Properties predicted by machine learning for known or invented materials (not simulated directly).

Crystal; Symmetry; Theory; Remark; Result
graphite contact to 1L-InSe; -; ML-r2SCAN+rVV10 with HSE06 band edges; this method failed a lab check; electron barrier 0.4 eV
hexagonal Na4Ga3Ge3O12(OH); P6_3; ML-DFT-r2SCAN; -; electronic permittivity 2.6
Ba2Zr3O8; C2/m; ML-DFT-r2SCAN; -; shear modulus 39 GPa
a-Ge22Se78; -; ML-r2SCAN+D3; a learned potential made the glass; formation energy -0.1 eV/atom
orthorhombic LuAsS3; Pnma; ML-DFT-HSE06; -; estimated band gap 1.5 eV
monoclinic B4C (010)/half-Heusler LiZnN (110) heterostructure; -; ML-r2SCAN+rVV10 with HSE06 band edges; -; valence offset (film less substrate) 0.1 eV
orthorhombic Sr3Rh2Ga9; Immm; ML-DFT-r2SCAN; -; plasma frequency 3.3 eV
amorphous 58.6SiO2·30.9SrO·10.5La2O3; -; ML-DFT-HSE06; a learned potential made the glass; estimated gap with tail states 5.6 eV